Task: estimate the ML-r²SCAN+rVV10 shifted to the HSE06 gap result for Au2Rb3KO2 (space group Pm).
Answer: maximum theoretical PV efficiency for a 0.5-micrometer-thick absorber (direct absorption only) 13 %

Task: estimate the ML-r²SCAN+rVV10 shifted to the HSE06 gap result for CaBa5Te6 (space group C2/m).
Answer: maximum theoretical PV efficiency for a 0.5-micrometer-thick absorber (direct absorption only) 6 %

Q: What does ML-r²SCAN shifted to the HSE06 gap give for HgRa3Sb2O9 (space group P-1)?
A: The maximum theoretical PV efficiency for a 0.5-micrometer-thick absorber (direct absorption only) is 6 %.

Q: What does ML-r²SCAN+rVV10 shifted to the HSE06 gap give for C10H8AgClB2 (space group C2/c)?
A: The maximum theoretical PV efficiency for a 0.5-micrometer-thick absorber (direct absorption only) is 0 %.

Q: What does ML-r²SCAN shifted to the HSE06 gap give for Ra2LiAtO6 (space group P-1)?
A: The maximum theoretical PV efficiency for a 0.5-micrometer-thick absorber (direct absorption only) is 5 %.

Task: estimate the ML-r²SCAN shifted to the HSE06 gap with spin–orbit coupling result for PbBi2Rb2Se4S2 (space group P21).
Answer: maximum theoretical PV efficiency for a 0.5-micrometer-thick absorber (direct absorption only) 23 %

Task: estimate the ML-r²SCAN+rVV10 shifted to the HSE06 gap result for Ge2H6Se (space group P43212).
Answer: maximum theoretical PV efficiency for a 0.5-micrometer-thick absorber (direct absorption only) 0 %

Task: estimate the ML-r²SCAN shifted to the HSE06 gap result for Ti2Zn2SrO7 (space group Cmc21).
Answer: maximum theoretical PV efficiency for a 0.5-micrometer-thick absorber (direct absorption only) 0 %